ML-DFT (r2SCAN) gives Pt3SnO8 (Pmn21) a Tr(κL)/3 of the isotopically pure material at 300 K (BTE, r2SCAN functional) of 45 W m⁻¹ K⁻¹. ML-DFT (r2SCAN) gives YAuSnS3 (P63) (at 300 K) an isotopically pure κph of 0.85 W m⁻¹ K⁻¹.